crystal & space group & theory & estimated band gap [eV] \\
\hline
Pb$_2$Ti$_{12}$Mo$_6$N$_{21}$ & Immm & ML-r2SCAN & 0.0 \\